Estimated by a model fitted to DFT

Calculations on Pm-3m ZrIr3(100) on Fm-3m Au(111) with ML-estimated r²SCAN+rVV10 yield a work of separation of 3.68 J m-2.
Calculations on R-3m CdCl2(0001) on R-3m NaTmS2(0001) with ML-estimated r²SCAN+rVV10 yield a work of separation of 0.3 J m-2.
With ML-estimated r²SCAN+rVV10, we obtain for the Gd2BiO2(103)/SrS2(112) interface (remark: this method failed a lab check: work of separation) a work of separation of 1.25 J m-2.
With ML-estimated r²SCAN+rVV10, we obtain for Fd-3m Pd13Te3(100) on Fm-3m TiC(100) a work of separation of 2.32 J m-2.
Calculations on P63/mmc Tl(10-10) on P63/mmc Ti2AlN(0001) with ML-estimated r²SCAN+rVV10 yield a work of separation of 2.39 J m-2.
Calculations on the Pt3Ge(101)/YPt2(111) interface with ML-estimated r²SCAN+rVV10 yield a work of separation of 4.17 J m-2.
With ML-estimated r²SCAN+rVV10, we obtain for the interface between Pt(001) and C-terminated W2C(110) (remark: this method has passed no lab check, and failed one on pairs that react) a work of separation of 3.95 J m-2.
With ML-estimated r²SCAN+rVV10, we obtain for Fd-3m TiW(100) [bcc (100)] on Fm-3m CaS(100) (remark: this method failed a lab check: work of separation) a work of separation of 1.07 J m-2.
Calculations on the SrO(100)/PbS(100) interface with ML-estimated r²SCAN+rVV10 yield a work of separation of 0.58 J m-2.
Calculations on the Zr(0001)/ScNi2(110) interface with ML-estimated r²SCAN+rVV10 yield a work of separation of 4.14 J m-2.
With ML-estimated r²SCAN+rVV10, we obtain for the MoSi2(001)/AuZn(111) interface a work of separation of 2.36 J m-2.
Calculations on the NdAlO3(11-20)/CdF2(110) interface with ML-estimated r²SCAN+rVV10 yield a work of separation of 1.75 J m-2.